Formula & Space group & Case & Method & Remark & Result \\
\hline
gallium-arsenic-antimony-selenium glass (7 at.% Ga, 12 at.% As, 29 at.% Sb and 52 at.% Se) & - & - & ML-r²SCAN+rVV10 & a learned potential made the glass & ρ 5.1 g/cm3 \\
Ag$_2$O (argentous oxide) & No. 224 & - & ML-DFT-r2SCAN & without LO-TO splitting & highest Γ-point phonon frequency 538 1/cm \\
N3PZr & Ibca & - & ML-DFT-r2SCAN & - & ΔH$_f$ -1.2 eV/atom \\
Sc$_2$CoSi & No. 38 & - & ML-DFT-r2SCAN & - & predicted E$_g$ 0.0 eV \\
MoIr3 on Ga2AsSb(001) & - & - & ML-DFT-r2SCAN & - & interfacial energy 1.1 J/m2 \\
Ba$_6$Mg$_3$Zn$_8$In$_8$Fe$_3$ & No. 21 & - & ML-DFT-r2SCAN & - & predicted E$_g$ 0.0 eV \\
ordered Rb0.5K1.5ZnSn & Pm & - & ML-DFT-r2SCAN & - & CBM effective mass 0.8 m₀ \\
Ti$_2$ON$_2$ & No. 36 & N$_{\mathrm{O}}$ center & ML-r²SCAN with HSE06 band edges & further charges may be stable & (0/-) charge transition level above the VBM 0.5 eV \\